At the ML-r2SCAN+rVV10 level, C15H15N3Se3S (P-1) shows a hole effective mass of 6.6 m0.
According to ML-DFT-r2SCAN, a Ti₃Ir/HfO₂ gate stack, with 4.5 O/nm² at the interface (remark: a learned potential made the glass; this method failed a lab check) has a gate electrode EWF of 3.66 eV.
At the ML-r2SCAN, averaged at 300 K, over all directions level, Cu₄InAs₃SeO₁₁ (P2/c, monoclinic) shows an average hole effective mass of 10.4 m0.
According to ML-r2SCAN+rVV10, Ba₃B₂S₆ (C2/c, monoclinic) has a bulk elastic modulus of 37.9 GPa.
At the ML-r2SCAN+rVV10 level, a dilute Ge solute in C (P63/mmc) shows an enthalpy of solution from the pure element of 6.00 eV.
According to ML-DFT-r2SCAN, the CrSc₃O₆(0001) surface (R-3, rhombohedral) has an ionization potential of 4.48 eV.
According to ML-r2SCAN with HSE06 band edges, AlN(000-1) covered by Hf₂Cu (remark: this method failed a lab check) has a barrier height Φ_Bn of 1.15 eV.
According to ML-DFT-r2SCAN, GeCa₂Te₃ (P-3m1, trigonal) (at 300 kelvin) has an isotopically pure lattice thermal conductivity of 1.16 W/m-K.
At the ML-r2SCAN+rVV10 with HSE06 band edges level, the TaIr₃(100) [Pm-3m]/FeSi(100) [P2₁3] contact (remark: this method failed a lab check) shows a barrier height Φ_Bn of 0.79 eV.
According to ML-r2SCAN+U, GaSnCaF₆ (Pbcm, orthorhombic) has an electron band mass of 1.32 m0.
According to ML-DFT-HSE06, V₁₁IrMg₆O₃₆ (Cm, monoclinic) has an electronic dielectric constant of 4.31.
According to ML-r2SCAN with HSE06 band edges, interstitial nitrogen (Nᵢ) in MgCaGe (Pnma, orthorhombic) (at the allowed chemical potentials that minimize its formation energy) (remark: further charges may be stable) has a formation energy with the Fermi level at midgap of 1.66 eV.